Wherever a method is named below, the value is a machine-learned estimate of what it would give, not a calculation or measurement. Some random noise has been added.

Checked the ML-r2SCAN+rVV10 work of separation for the Cu(111)/corundum-type Al₂O₃(112̄0) boundary decorated with 3.7 atoms/nm² of boron (remark: this method failed a lab check: a work of adhesion's change between two substrates) and got 1.5 J/m2.
The ML-DFT (r2SCAN) data give the relaxed work of separation for the CuPd(110)-on-YF₃(001) interface carrying oxygen at 0.14 monolayer coverage (remark: not checked against measurements) as 0.49 J/m2.
Note on corundum-type Al₂O₃(0001) coated with Sb(0001), with fluorine at a coverage of 1.56 ML at the boundary (remark: this method failed a lab check: a work of adhesion's change between two substrates): work of separation with ML-r2SCAN+rVV10 is 1.46 J/m2.
For a system consisting of an overlayer of Rh(001) on polar orthorhombic hafnia-type ZrO₂(100) with 10.7 carbon atoms per square nanometre at the buried interface (remark: this method failed a lab check: a work of adhesion's change between two substrates), the ML-r2SCAN+rVV10 separation energy per unit area (after relaxation, impurity kept on the side that minimizes the energy) is 0.88 J/m2.
For Pt(111)/α-cristobalite-type SiO₂(001) with an amount of carbon equivalent to 0.40 ML between film and substrate (remark: not checked against measurements), the ML-DFT (r2SCAN) relaxed film-substrate work of separation is about 1.70 J/m2.
The relaxed adhesion energy (work per area to split the interface, minimized over which surface keeps the impurity) obtained with ML-r2SCAN+rVV10 for an interface holding carbon at 0.33 monolayer coverage between Mo(110) and LaScO₃(010) (remark: this method failed a lab check: a work of adhesion's change between two substrates) is 1.6 J/m2.
ML-r2SCAN+rVV10 predicts the relaxed separation energy per unit area for a layer of Ni(111) on a substrate of tetragonal zirconia-type ZrO₂(001) with 1.3e15 atoms/cm² of fluorine sandwiched between them (remark: this method failed a lab check: a work of adhesion's change between two substrates) to be 0.6 J/m2.
Our ML-r2SCAN+rVV10 estimate of the relaxed work of separation (cost per unit area of detaching the film, with the impurity on the more favourable face) for Tl(0001) on rock salt-type TaN(110) with nitrogen at a coverage of 3/4 ML between them (remark: this method has passed no lab check, and failed one on pairs that react) is 0.9 J/m2.
Applied to Au(111) deposited over 6.4 atoms/nm² of fluorine on RhSi(001) (remark: this method has passed no lab check, and failed one on pairs that react), ML-r2SCAN+rVV10 gives the work of separation (relaxed, with the impurity staying on whichever surface gives the lower energy) as 0.37 J/m2.
The interfacial work of separation (both surfaces relaxed, impurity retained by the one that binds it more strongly) that ML-r2SCAN+rVV10 assigns to the Rh(111)/LiTaO₃(101̄0) stack with phosphorus impurities at 9.9e14 cm⁻² between the layers (remark: this method failed a lab check: a work of adhesion's change between two substrates) is 0.65 J/m2.
